# A fitted model's guesses for known or invented materials (not simulated directly)

formula; space group; functional; remark; result
Ba4O10Ti3; #64; ML-r2SCAN shifted to the HSE06 gap; -; birefringence (λ = 589 nm) 0.051
BaLa2Te4; Pmna; ML-r2SCAN+rVV10; -; vibrational free energy F_vib at T = 200 K -24.6 meV/atom
amorphous Hf93Al7 oxynitride with 7% N; -; ML-r2SCAN with HSE06's shift; "a learned potential made the glass; this method failed a lab check"; real part of the refractive index at 633 nm 2.131
Eu2Na4O16Sn4U; #2; ML-r2SCAN meta-GGA; -; transverse speed of sound 3.12 km/s
AuLaTe2; #113; ML-r2SCAN+rVV10; -; predicted band gap with SOC 0.59 eV
P2Rb2Sn; #72; ML-r2SCAN+rVV10 and r2SCAN; -; conduction-band Fröhlich electron–phonon coupling constant 1.71
C23H32N4; P1; ML-r2SCAN+rVV10 shifted to the HSE06 gap; -; photon energy at which the direct absorption coefficient reaches 1 μm⁻¹ 3.46 eV
Ag2Te3Ti; #12; ML-r2SCAN+rVV10; -; DOS(E_F) 0.110 per eV per atom